formula	symmetry	functional	mean imaginary dielectric constant ε₂ due to interband transitions at wavelengths of 800 to 2500 nm
La$_2$RuPt$_3$Ge$_4$	P$\bar{4}$2$_1$m	ML-DFT (r2SCAN)	31.1
Ca3Lu3Mn4Tl6Sn3	Pmm2	ML-DFT (r2SCAN)	33.8
Ni$_2$PdSe$_4$	P$\bar{1}$	ML-DFT (r2SCAN)	37.5
SrGa$_4$Al$_3$	P4/mmm	ML-DFT (r2SCAN)	39.4
CaAg5	P6/mmm	ML-DFT (r2SCAN)	17.6
Cu$_6$AgZn$_{12}$	R$\bar{3}$	ML-DFT (r2SCAN)	28.0
Y4BiSbS2	P2/m	ML-r2SCAN+rVV10	10.0
YRh$_6$Sn$_5$	Cmmm	ML-DFT (r2SCAN)	28.1
Zr$_3$AgHg$_2$	Cmmm	ML-DFT (r2SCAN)	30.8
Mn$_8$Tl$_{35}$Ga$_5$Bi$_{16}$	Pbam	ML-r2SCAN+rVV10	61.7
YScPdCu	Fm$\bar{3}$m	ML-DFT (r2SCAN)	16.2
YGe$_5$	Cmmm	ML-DFT (r2SCAN)	61.3
Ba$_4$YMg	P4/mmm	ML-DFT (r2SCAN)	26.5
CaPd$_2$In	P6$_3$/mmc	ML-DFT (r2SCAN)	18.2
LiPtTe	P$\bar{3}$m1	ML-DFT (r2SCAN)	14.2
Ba$_2$NiCo$_3$Ga$_4$	P$\bar{4}$m2	ML-DFT (r2SCAN)	34.9
Mg$_3$Zn$_5$Co$_3$NiOs$_2$	P3m1	ML-DFT (r2SCAN)	43.5
Dy2Ti3Ga15C16	R-3m	ML-DFT (r2SCAN)	8.8
Y$_6$BiSb$_3$Se$_2$	C2/m	ML-DFT (r2SCAN)	2.0
Ni$_3$As$_5$Ir$_2$Rh$_5$	F$\bar{4}$3m	ML-DFT (r2SCAN)	32.4
HoNi5Si3	Pnma	ML-DFT (r2SCAN)	38.9
NiAu$_5$In$_6$	Cmmm	ML-DFT (r2SCAN)	44.7
PtIr$_2$Ag	Cmmm	ML-DFT (r2SCAN)	70.5
BaAu4Sn	C2/m	ML-DFT (r2SCAN)	43.5